Predictions of a model fitted to DFT (not simulated directly):

## amorphous Zn42Zr31Mg27 oxide
ML-r2SCAN+rVV10 results
remark: a learned potential made the glass
formation energy per atom: -2.71 eV atom⁻¹